Values estimated by a neural network for materials that may not exist (not calculations).

ML-r²SCAN gives the (10-10) face of Ca₃Bi₂TeO₉ (space group P-3c1) (from the bulk band edges) an ionization energy of 5.00 eV.

ML-HSE06 predicts that the (111) face of CaMgS₂ (space group Fd-3m) (from the bulk band edges) has an ionization energy of 5.18 eV.

ML-HSE06 predicts that the (11-20) face of aluminum antimonide (space group P6₃mc) (from the bulk band edges) has an ionization energy of 5.08 eV.

ML-HSE06 predicts that the (110) face of ScAlAs₂ (space group P-4m2) (from the bulk band edges) has an ionization energy of 5.46 eV.

ML-r2SCAN+rVV10 predicts that the (130) face of Cs₂HfTe₃ (space group Cmcm) (from the bulk band edges) has an ionization energy of 4.01 eV.

ML-r2SCAN+rVV10 gives the (101) face of CsAuCl₃ (space group I4/mmm) (from the bulk band edges) an ionization energy of 5.99 eV.

ML-r²SCAN gives the (10-14) face of AgScO₂ (space group R-3m) (from the bulk band edges) an ionization energy of 5.13 eV.

ML-r2SCAN+rVV10 gives the (110) face of Al₂SiTe (space group I-42d) (from the bulk band edges) an ionization energy of 5.15 eV.